Estimated by a model fitted to DFT

monoclinic HfO2 (space group P21/c), Ba on Hf's site next to I on O's site by surrogate hybrid DFT (HSE06) → complex binding energy for Ba_Hf^{×} + I_O^{•••} -> (Ba_Hf–I_O)^{•••} (energy cost of separating the pair) 2.46 eV
wurtzite GaN (space group P63mc), La on Ga's site next to Si on Ga's site by estimated hybrid DFT (HSE06) → complex binding energy for La_Ga^{×} + Si_Ga^{•} -> (La_Ga–Si_Ga)^{•} (energy cost of separating the pair) 0.21 eV
bixbyite scandium sesquioxide, Mn-F pair (Mn_i–F_O) by ML-hybrid DFT (HSE06) → complex binding energy for F_O^{•} + Mn_i^{×} -> (F_O–Mn_i)^{•} (energy cost of separating the pair) 0.19 eV
MgO (space group Fm-3m), Ga on Mg's site next to Nb on Mg's site by surrogate hybrid DFT (HSE06) → complex binding energy for Ga_Mg′ + Nb_Mg^{×} -> (Ga_Mg–Nb_Mg)′ (energy cost of separating the pair) 0.57 eV
cubic yttrium sesquioxide (space group Ia-3), K-Hf pair (K_i–Hf_Y) by surrogate hybrid DFT (HSE06) → complex binding energy for neutral defects (energy cost of separating the pair) 0.65 eV
3C-carborundum, Pt-B pair (PtSi–BSi) by ML-predicted hybrid DFT (HSE06) → complex binding energy for B_Si′ + Pt_Si′ -> (B_Si–Pt_Si)′′ (energy cost of separating the pair) -0.21 eV
InGaZnO4 (space group P2/m), B on Zn's site next to interstitial H, an ordered alloy by estimated hybrid DFT (HSE06) → complex binding energy for B_Zn^{•} + H_i^{•} -> (B_Zn–H_i)^{••} (energy cost of separating the pair) 0.19 eV
HfZrO4 (space group Pc), Al on Hf's site next to In on Hf's site, an ordered alloy by ML-hybrid DFT (HSE06) → complex binding energy for neutral defects (energy cost of separating the pair) 1.3 eV
2H-aluminium nitride, Si-Ga pair (SiAl–GaN) by ML-hybrid DFT (HSE06) → complex binding energy for Ga_N^{•••} + Si_Al^{•} -> (Ga_N–Si_Al)^{••••} (energy cost of separating the pair) -1.1 eV
β-gallium sesquioxide, Zn-Ge pair (ZnGa–GeGa) by ML-predicted hybrid DFT (HSE06) → complex binding energy for Ge_Ga^{•} + Zn_Ga′ -> (Ge_Ga–Zn_Ga)^{×} (energy cost of separating the pair) 0.52 eV
β-Si3N4 (space group P63/m), Te on N's site next to interstitial K by estimated hybrid DFT (HSE06) → complex binding energy for neutral defects (energy cost of separating the pair) 2.51 eV
cassiterite (tin(IV) oxide), Si-Mg pair (SiSn–MgSn) by estimated hybrid DFT (HSE06) → complex binding energy for neutral defects (energy cost of separating the pair) 0.93 eV
tungstenite (tungsten(IV) sulfide) (space group P6_3/mmc), P-Ca pair (PW–CaW) by ML-predicted hybrid DFT (HSE06) → complex binding energy for neutral defects (energy cost of separating the pair) 0.93 eV
diamond cubic Si (space group Fd-3m), Be on Si's site next to a vacancy of Si by ML-predicted hybrid DFT (HSE06) → complex binding energy for Be_Si′′ + V_Si^{×} -> (Be_Si–V_Si)′′ (energy cost of separating the pair) 0.82 eV
alpha-quartz germanium(IV) oxide (space group P3_121), Ge-Ca pair (Ge_i–Ca_Ge) by estimated hybrid DFT (HSE06) → complex binding energy for Ca_Ge^{×} + Ge_i^{••} -> (Ca_Ge–Ge_i)^{••} (energy cost of separating the pair) 2.37 eV
zinc-blende gallium monophosphide (space group F-43m), Co-Se pair (Co_i–Se_P) by estimated hybrid DFT (HSE06) → complex binding energy for neutral defects (energy cost of separating the pair) 0.56 eV
C (space group Fd-3m), Pd on C's site next to interstitial Fe by ML-estimated hybrid DFT (HSE06) → complex binding energy for Fermi level in the middle of the gap (energy cost of separating the pair) 3.36 eV
diamond-cubic germanium (space group Fd-3m), Mn-Bi pair (Mn_i–Bi_Ge) by ML-hybrid DFT (HSE06) → complex binding energy for Fermi level at the conduction band minimum (energy cost of separating the pair) 0.25 eV
zinc-blende ZnSe (space group F-43m), interstitial Cr next to interstitial Li by ML-estimated hybrid DFT (HSE06) → complex binding energy for Cr_i^{×} + Li_i^{•} -> (Cr_i–Li_i)^{•} (energy cost of separating the pair) 0.27 eV
zinc-blende GeSi, Li-Cu pair (Li_i–Cu_i), ordered alloy phase by surrogate hybrid DFT (HSE06) → complex binding energy for Fermi level in the middle of the gap (energy cost of separating the pair) -0.1 eV
wurtzite zinc monoxide, Mn-Ga pair (MnZn–GaZn) by ML-hybrid DFT (HSE06) → complex binding energy for neutral defects (energy cost of separating the pair) 0.06 eV
ceria (CeO2) (space group Fm-3m), Si on O's site next to Zr on Ce's site by ML-predicted hybrid DFT (HSE06) → complex binding energy for neutral defects (energy cost of separating the pair) 0.99 eV
zinc-blende gallium monoarsenide (space group F-43m), N-C pair (N_i–C_As) by estimated hybrid DFT (HSE06) → complex binding energy for neutral defects (energy cost of separating the pair) 1.51 eV
cubic indium monophosphide (space group F-43m), N-As pair (NP–AsIn) by surrogate hybrid DFT (HSE06) → complex binding energy for Fermi level at the valence band maximum (energy cost of separating the pair) -0.08 eV